Al₃₁BiMg₁₆S₁₆ (P2, monoclinic) was studied in an ML model of an optimally tuned hybrid with spin-orbit coupling, where its estimated E_gap equals 0.9 eV.
Within ML-HSEsol, Dy₂MoO₁₁Rb₃ (I4̄2m, tetragonal) (remark: 4f levels left out) is found to have an estimated E_gap of 3.0 eV.
Within ML-r2SCAN+rVV10 with HSE06 band edges, the monolayer GeSe/PdTe₂ interface (remark: this method failed a lab check) is found to have a Schottky barrier to the conduction band of 1.3 eV.
Ni₃PdPt₁₂ (P4/mmm, tetragonal) was studied in ML-HSE06, where its estimated E_gap equals 0.0 eV.
Amm2 BaTiO3(010) on I-42d CuGaSe2(101) was studied in ML-r2SCAN+rVV10 (remark: this method failed a lab check), where its W_sep equals 0.8 J/m^2.
Within ML-r2SCAN+rVV10 with HSE06 band edges, δ-NbN(100)/TbNiSb(110), coincidence cell 3 (remark: this method failed a lab check; 4f levels left out) is found to have a Schottky barrier to the conduction band of 0.3 eV.
Within ML-r2SCAN, La₇O₁₆Pb₄Pr (R32, rhombohedral) is found to have a high-frequency dielectric constant ε∞ of 4.6.
Within ML-r2SCAN, glassy Ta₀.₇₁Ga₀.₂₃Bi₀.₀₆O₂.₂₁ (remark: a learned potential made the glass) is found to have an εs of 16.
Within ML-HSE06, the (0001) surface of Ag3In2Br9 (P63/mmc) (from the bulk band edges) is found to have an ionization energy of 7.2 eV.
Within ML-r2SCAN, AsDyS (Pnma, orthorhombic) (remark: 4f levels left out) is found to have an estimated E_gap of 0.0 eV.
Within ML-r2SCAN with HSE06's shift, glassy Sn₀.₄₇Ge₀.₃₄Si₀.₁₉ (remark: a learned potential made the glass; this method failed a lab check) is found to have an estimated Tauc-plot optical bandgap of 0.3 eV.
H₈N₄NaSc (C2/c, monoclinic) was studied in ML-r2SCAN, where its effective mass of holes equals 6 m_0.